Ru3Tl gate electrode on amorphous SiO2 by ML-r2SCAN (remark: a learned potential made the glass) → unrelaxed work of separation 0.16 J/m²
crystalline NbVC2 on amorphous ZrO2 with 2 O/nm² between them by ML-r2SCAN (remark: a learned potential made the glass) → unrelaxed work of separation 3.17 J/m²
crystalline Hf3WC4 gate electrode on amorphous SiO2 by ML-r2SCAN (remark: a learned potential made the glass) → unrelaxed work of separation 1.07 J/m²
Ba3Ti on amorphous Al2O3 by ML-r2SCAN (remark: a learned potential made the glass) → unrelaxed work of separation 2.59 J/m²
Zn3Ba gate electrode on amorphous ZrO2 by ML-r2SCAN (remark: a learned potential made the glass) → unrelaxed work of separation 1.89 J/m²
Mg3Ag gate electrode on amorphous Al2O3 by ML-r2SCAN (remark: a learned potential made the glass) → unrelaxed work of separation 1.63 J/m²
IrCr gate electrode on amorphous HfSiO4, with 4.5 O/nm² at the interface by ML-r2SCAN (remark: a learned potential made the glass) → unrelaxed work of separation 1.42 J/m²
largely disordered Zn3Ir gate electrode on amorphous Al2O3, with 7 O/nm² at the interface by ML-r2SCAN (remark: a learned potential made the glass) → unrelaxed work of separation 2.89 J/m²
OsZn gate electrode on amorphous ZrO2 by ML-r2SCAN (remark: a learned potential made the glass) → unrelaxed work of separation 1.21 J/m²
crystalline MoZrC2 gate electrode on amorphous ZrO2 by ML-r2SCAN (remark: a learned potential made the glass) → unrelaxed work of separation 1.95 J/m²
largely disordered NbPt on amorphous HfO2 by ML-r2SCAN (remark: a learned potential made the glass) → unrelaxed work of separation 3.53 J/m²
largely disordered SrIr gate electrode on amorphous SiO2 by ML-r2SCAN (remark: a learned potential made the glass) → unrelaxed work of separation 2.73 J/m²
crystalline Zr3LuN4 gate electrode on amorphous Al2O3 by ML-r2SCAN (remark: a learned potential made the glass) → unrelaxed work of separation 1.65 J/m²
BiPd gate electrode on amorphous SiO2 by ML-r2SCAN (remark: a learned potential made the glass) → unrelaxed work of separation 0.04 J/m²
Ir3Y gate electrode on amorphous Al2O3 by ML-r2SCAN (remark: a learned potential made the glass) → unrelaxed work of separation 2.33 J/m²
ZrSi on amorphous HfSiO4 by ML-r2SCAN (remark: a learned potential made the glass) → unrelaxed work of separation 1.57 J/m²